Estimates, from a fitted model

ML-estimated highest phonon frequency [cm-1]:
TiW3O8 (titanium tungsten oxide) is 800
GdSi2Tl2 is 320
Co2CuTe4 (cobalt copper telluride) is 250
orthorhombic ErGaO3 (erbium gallium oxide) (Pnma) is 680
YNiO2 (yttrium nickel oxide) is 590
GaNi3N is 580
LiCoPHO5 is 2400
GdO7ScSn2 is 780